Estimates, from a fitted model

For each compound: ML-estimated formation enthalpy per atom [eV/atom]; ML-estimated hardness [GPa]; ML-estimated highest optical mode frequency [cm⁻¹]; ML-estimated Young's modulus [GPa]; ML-estimated point of fusion [K]
CSn2 0.50, 6.0, 570, 111, 960
Bi2Ru (Pnnm) 0.08, 2.4, 200, 115, 1000
RbIBr2 -1.12, 0.41, 190, 12.3, 520
Sm2HBrO6 -2.11, 4.3, 1600, 89, 1200
Cr(OH)2 -1.43, 4.7, 3300, 98, 970
CIO -0.39, 1.8, 1900, 16.2, 450
Si4H4S2BrN5 -0.90, 4.2, 2700, 51, 870
KTi2O4 -3.07, 8, 750, 148, 1800
K2H2SeO5 -1.42, 0.9, 2000, 27.4, 660
MgRh2 -0.26, 3.3, 290, 144, 1600
NaSmPdO3 -2.25, 6.1, 590, 132, 1700
Be13Y -0.18, 13, 860, 270, 1900
tetrahedrite-type Cu12Sb4Se13 -0.25, 1.9, 230, 33.2, 870
K3GaH6 -0.27, 1.6, 1700, 25.8, 690
GaBi2 -0.08, 1.0, 140, 36.9, 470
BaLa2Hf2As4O18 -2.71, 5.3, 930, 109, 1700
Ni2O -0.62, 4.5, 470, 148, 1500
PrCdNi3Pt3 -0.43, 4.8, 250, 157, 1600
YbPb2 -0.51, 0.9, 130, 55, 1100
Cu3Te2 -0.13, 1.2, 200, 59, 1100
Cs10YAl3F22 -3.51, 1.9, 580, 36.1, 1000
IrCo2Si -0.38, 9, 350, 237, 1500
Ba2SrWO6 -2.97, 5.9, 820, 108, 2400
Lu2Si2S7 -1.49, 3.6, 600, 70, 1500